ML-r2SCAN gives the Th$_{2}$MgSn$_{5}$(110) surface in Cmcm, orthorhombic a surface formation energy of 0.7 J/m². ML-r²SCAN and r²SCAN+rVV10 gives Lu$_{2}$Zr$_{7}$O$_{16}$ in C2/c, monoclinic a static k value of 27. ML-r²SCAN+rVV10 predicts that WSi$_{2}$(101)/InAs(111)A (remark: this method failed a lab check) has an interface separation energy of 1.6 J/m². ML-r2SCAN gives Sc$_{6}$FeZn$_{5}$ in Immm, orthorhombic a shear modulus of elasticity of 46 GPa.